{"compound": "Nb₄Tl₂C₃", "space_group": "P-3m1", "method": "ML-r2SCAN+rVV10", "product of resistivity and electron mean free path along the most favourable axis [×10⁻¹⁶ Ω m²]": 13.2}
{"compound": "CaCdSn", "space_group": "P-62m", "method": "ML-r2SCAN meta-GGA", "product of resistivity and electron mean free path along the most favourable axis [×10⁻¹⁶ Ω m²]": 90}
{"compound": "TiNb₂Ge₆", "space_group": "C222", "method": "ML-r2SCAN meta-GGA", "product of resistivity and electron mean free path along the most favourable axis [×10⁻¹⁶ Ω m²]": 19.1}
{"compound": "NdBe₃Zn₅Pt", "space_group": "P4/m", "method": "ML-r2SCAN meta-GGA", "product of resistivity and electron mean free path along the most favourable axis [×10⁻¹⁶ Ω m²]": 11.8}
{"compound": "Sr4LaIr", "space_group": "I4/m", "method": "ML-r2SCAN meta-GGA", "product of resistivity and electron mean free path along the most favourable axis [×10⁻¹⁶ Ω m²]": 29.8}
{"compound": "Cu₃Si₃B₂", "space_group": "P1", "method": "ML-r2SCAN meta-GGA", "product of resistivity and electron mean free path along the most favourable axis [×10⁻¹⁶ Ω m²]": 16.8}
{"compound": "CaSm₂Cu₄NiSn₅", "space_group": "P6₃/mmc", "method": "ML-r2SCAN meta-GGA", "product of resistivity and electron mean free path along the most favourable axis [×10⁻¹⁶ Ω m²]": 15.6}
{"compound": "Pd₃Ni₂Zn₉", "space_group": "Immm", "method": "ML-r2SCAN meta-GGA", "product of resistivity and electron mean free path along the most favourable axis [×10⁻¹⁶ Ω m²]": 9.1}
{"compound": "HfTi₃Mo₈", "space_group": "R3m", "method": "ML-r2SCAN meta-GGA", "product of resistivity and electron mean free path along the most favourable axis [×10⁻¹⁶ Ω m²]": 10.9}
{"compound": "Mg₆CrIn₂", "space_group": "P-62m", "method": "ML-r2SCAN meta-GGA", "product of resistivity and electron mean free path along the most favourable axis [×10⁻¹⁶ Ω m²]": 14.3}
{"compound": "FeRuPt₆", "space_group": "C2/m", "method": "ML-r2SCAN meta-GGA", "product of resistivity and electron mean free path along the most favourable axis [×10⁻¹⁶ Ω m²]": 10.9}
{"compound": "La₅Ti₂Ga₂", "space_group": "Cmce", "method": "ML-r2SCAN meta-GGA", "product of resistivity and electron mean free path along the most favourable axis [×10⁻¹⁶ Ω m²]": 29.5}
{"compound": "Ca₄GaSn", "space_group": "P-6", "method": "ML-r2SCAN meta-GGA", "product of resistivity and electron mean free path along the most favourable axis [×10⁻¹⁶ Ω m²]": 24.2}
{"compound": "Y8CP3Se4", "space_group": "R-3m", "method": "ML-r2SCAN meta-GGA", "product of resistivity and electron mean free path along the most favourable axis [×10⁻¹⁶ Ω m²]": 20.8}
{"compound": "Sr₃InZr₂O₉", "space_group": "P-3m1", "method": "ML-r2SCAN meta-GGA", "product of resistivity and electron mean free path along the most favourable axis [×10⁻¹⁶ Ω m²]": 42.4}
{"compound": "NbBi₂Te₄", "space_group": "C2/m", "method": "ML-r2SCAN meta-GGA", "product of resistivity and electron mean free path along the most favourable axis [×10⁻¹⁶ Ω m²]": 52.2}
{"compound": "MgRhAu₆", "space_group": "P-6m2", "method": "ML-r2SCAN meta-GGA", "product of resistivity and electron mean free path along the most favourable axis [×10⁻¹⁶ Ω m²]": 11.9}
{"compound": "SrIrSb3", "space_group": "P3m1", "method": "ML-r2SCAN meta-GGA", "product of resistivity and electron mean free path along the most favourable axis [×10⁻¹⁶ Ω m²]": 24.9}
{"compound": "Y₂LaCuAl₄", "space_group": "Immm", "method": "ML-r2SCAN meta-GGA", "product of resistivity and electron mean free path along the most favourable axis [×10⁻¹⁶ Ω m²]": 22.1}
{"compound": "La₈RuAg₂N", "space_group": "P-1", "method": "ML-r2SCAN meta-GGA", "product of resistivity and electron mean free path along the most favourable axis [×10⁻¹⁶ Ω m²]": 27.5}
{"compound": "Ti4Au3Zn", "space_group": "Fmm2", "method": "ML-r2SCAN meta-GGA", "product of resistivity and electron mean free path along the most favourable axis [×10⁻¹⁶ Ω m²]": 12.2}
{"compound": "Zr3AlTa2", "space_group": "P-3m1", "method": "ML-r2SCAN meta-GGA", "product of resistivity and electron mean free path along the most favourable axis [×10⁻¹⁶ Ω m²]": 13.6}
{"compound": "Zr₄Zn₈P₃Ir₂", "space_group": "R3m", "method": "ML-r2SCAN meta-GGA", "product of resistivity and electron mean free path along the most favourable axis [×10⁻¹⁶ Ω m²]": 22.4}
{"compound": "Y₄ZnInN₂", "space_group": "P-6m2", "method": "ML-r2SCAN meta-GGA", "product of resistivity and electron mean free path along the most favourable axis [×10⁻¹⁶ Ω m²]": 16.3}